Estimates for ideal, clean interfaces

Crystal	Method	Work of separation [J/m²]
SiO2(101) [P41212]/MgBe2N2(0001) stack	surrogate r2SCAN+rVV10	1.8